C6H12SrN8O4 in P-1
functional: ML-r²SCAN+rVV10
hole mass: 12.6 m_e

Mg₂LaH₈ in C2/c, No. 15
functional: ML-r2SCAN
hole mass: 1.23 m_e

Ca4AsBr5 in C2/m
functional: ML-r²SCAN+rVV10
hole mass: 0.89 m_e

Ge₄Te₃Se₄ in P3̄, No. 147
functional: ML-r²SCAN+rVV10
hole mass: 0.92 m_e

Sc₂(SO₃)₂(SO₄) in P2₁/c, No. 14
functional: ML-r²SCAN+rVV10, averaged at 300 K
mean hole mass: 7.6 mₑ

UAg₂HgBr₁₀ in C2/m, No. 12
functional: ML-r²SCAN+rVV10
hole mass: 2.46 m_e

Ba2(PO4)Cl in Pbcm
functional: ML-r2SCAN
hole mass: 3.3 m_e

Mg₂Ti₄Ge₂PtO₁₆ in P1̄, No. 2
functional: ML-r²SCAN+rVV10
hole mass: 4.6 m_e

EuAmZrTiO₆ in F4̄3m, No. 216
functional: ML-r²SCAN+U
hole mass: 15.6 m_e

NaCO₂ in Imm2, No. 44
functional: ML-r2SCAN
hole mass: 3.6 m_e

C₁₆H₁₉CrS₂ in P1̄, No. 2
functional: ML-r²SCAN+rVV10
hole mass: 13.9 m_e

ZnAlGeN₃ in P6₁, No. 169
functional: ML-r2SCAN
hole mass: 1.72 m_e